Estimated by a model fitted to DFT

Task: estimate the surrogate r2SCAN+rVV10 result for ζ-Fe2N-type W2C (101)/inverse perovskite Ti3InN (111).
Answer: interfacial work of separation 4.53 J/m²